# Neural-network predictions for materials that may not exist

At the ML-r²SCAN level, ScFe3Ga2 (space group P6/mmm) shows an Im ε_inter at ħω = 3 eV of 12.8.
According to ML-r²SCAN, Ag6Zn5 (space group C2/m) has an Im ε_inter at ħω = 3 eV of 7.19.
At the ML-r²SCAN level, LaCu11Ga (space group C2/m) shows an Im ε_inter at ħω = 3 eV of 10.8.
According to ML-r²SCAN, LaPGe (space group P63/mmc) has an Im ε_inter at ħω = 3 eV of 11.4.
According to ML-r²SCAN, Ni2Rh6Pt (space group C2/m) has an Im ε_inter at ħω = 3 eV of 14.7.
According to ML-r²SCAN, Ni5Cu2Al (space group I4/mmm) has an Im ε_inter at ħω = 3 eV of 9.5.
According to ML-r²SCAN, Sr2F3PtZn4 (space group P-4m2) has an Im ε_inter at ħω = 3 eV of 4.22.
At the ML-r²SCAN level, Mg5Pd6Ir (space group Immm) shows an Im ε_inter at ħω = 3 eV of 9.2.
According to ML-r²SCAN, Nb6Ir7Ga16 (space group Fm-3m) has an Im ε_inter at ħω = 3 eV of 14.7.
At the ML-r²SCAN level, SrAlNi2Si (space group I-4m2) shows an Im ε_inter at ħω = 3 eV of 7.8.
At the ML-r²SCAN level, Sr2S4AlGe3 (space group Imm2) shows an Im ε_inter at ħω = 3 eV of 5.60.
According to ML-r²SCAN, ZrPd8In3 (space group R3m) has an Im ε_inter at ħω = 3 eV of 12.1.
At the ML-r²SCAN level, LaPt2Al3 (space group C2/m) shows an Im ε_inter at ħω = 3 eV of 8.8.
At the ML-r²SCAN level, Zn10Ga2Fe2Ge3Ir3 (space group P-4m2) shows an Im ε_inter at ħω = 3 eV of 18.8.
At the ML-r²SCAN level, Fe2Ni2Ag (space group C2/m) shows an Im ε_inter at ħω = 3 eV of 12.5.
At the ML-r²SCAN level, Pd8AgSn2 (space group Immm) shows an Im ε_inter at ħω = 3 eV of 9.6.